Estimated by a model fitted to DFT

bixbyite Y2O3, nearest-neighbour configuration of an interstitial Mn atom and the In_Y substitutional defect; estimated HSE06; binding energy (positive if they attract) (between neutral defects) 0.34 eV
zinc-blende GaAs, substitutional germanium on the gallium sublattice paired with molybdenum substituting for gallium; ML-HSE06; binding energy for all-neutral constituents 0.48 eV
2H-AlN, As_N-Ti_Al complex; ML-HSE06; binding energy for As_N(+2) + Ti_Al(+1) → As_N–Ti_Al(+3) -0.63 eV
cubic Sc2O3, complex of Ta at a site normally held by Sc and substitutional B on the Sc site at nearest-neighbour separation; ML-estimated HSE06; binding energy (positive if they attract) (B_Sc(0) + Ta_Sc(0) → B_Sc–Ta_Sc(0)) 0.78 eV
zinc-blende BAs, Ta at a B site beside substitutional Li on the B sublattice; estimated HSE06; association energy for Li_B(-1) + Ta_B(+1) → Li_B–Ta_B(0) 1.64 eV
zinc-blende AlAs, Cl on As's site next to S on As's site; ML-predicted HSE06; binding energy for all-neutral constituents 0.41 eV
tungstenite (WS2) (P63/mmc), Sr_W substitutional defect paired with the Be interstitial at nearest-neighbour distance; ML-HSE06; pair binding energy for a Fermi level at mid-gap 2.25 eV
orthorhombic HfO2 (Pca21), substitutional S impurity at the O site next to interstitial vanadium; ML-HSE06; association energy for E_F at midgap (positive means attraction) 0.35 eV
HfZrO4 (Pc), substitutional Y on the Hf site and an interstitial F atom side by side, an ordered alloy; ML-HSE06; neutral complex dissociation energy 1 eV
bixbyite In2O3, complex of Mg in place of one In atom and an O interstitial; estimated HSE06; pair binding energy (Mg_In(0) + O_i(+2) → Mg_In–O_i(+2)) 1.16 eV
rutile GeO2, F_i-Ni_i complex; estimated HSE06; E_B (neutral) 2.82 eV
fluorite CaF2, Mn on Ca's site next to interstitial C; ML-estimated HSE06; binding energy of the +4 complex 0.55 eV
3C-GaP, Cu_Ga-V_P complex; ML-estimated HSE06; binding energy of the neutral pair 2.52 eV
silicon, complex of Ag at a Si site and Ge at a Si site; ML-HSE06; pair binding energy at total charge 0 0.11 eV
4H-SiC, extra K atom between lattice sites and a single Li interstitial side by side; estimated HSE06; E_B (neutral) 1.15 eV
Si2N2O (Cmc21), nearest-neighbour configuration of a single C atom replacing Si and Cr at an interstitial site; ML-HSE06; fixed-charge binding energy for C_Si(0) + Cr_i(+2) → C_Si–Cr_i(+2) 1.37 eV
α-Al2O3, complex of a Ga atom occupying an Al site and Li on the Al site; ML-HSE06; binding energy at E_F = the conduction band's bottom -1.17 eV
cubic diamond (C), Ge at a C site next to a vacancy on the C site; ML-HSE06; binding energy at E_F = mid-gap 6.71 eV
monoclinic ZrO2, C at a site normally held by Zr paired with substitutional Zn on the Zr site at nearest-neighbour distance; ML-HSE06; association energy for C_Zr(+1) + Zn_Zr(+1) → C_Zr–Zn_Zr(+2) 1.14 eV
cubic InP (F-43m), first-neighbour pair formed by a single Li interstitial and one Mo atom in place of a host In atom; ML-HSE06; fixed-charge binding energy (q = 0) 0.54 eV
diamond-cubic Ge, P_Ge substitutional defect and one Au atom in place of a host Ge atom on neighbouring sites; ML-predicted HSE06; binding energy in the neutral charge state 1.23 eV
rhombohedral LaAlO3, nearest-neighbor pair of interstitial Ni and Si on the Al site; surrogate HSE06; neutral-state association energy 0.23 eV
crystalline InGaZnO4, with Ga and Zn ordered in rows, one Ga atom in place of a host O atom with the Zn monovacancy as its nearest neighbour; estimated HSE06; energy lowering upon pairing, Ga_O(+1) + v_Zn(-2) → Ga_O–v_Zn(-1) 2.68 eV
wurtzite ZnO (P63mc), Cl on the O site next to a Fe_i interstitial; estimated HSE06; binding energy (positive if they attract) (Cl_O(+1) + Fe_i(+2) → Cl_O–Fe_i(+3)) -1.2 eV